Compound & Space group & Method & Result \\
\hline
VPt$_3$/CdSe(000-1) contact & - & ML-DFT (r2SCAN) & specific interfacial energy 0.99 J/m² \\
Ba2SiS4 & P21/c & ML-GW (G0W0@r²SCAN) & predicted band gap E$_g$ 4.92 eV \\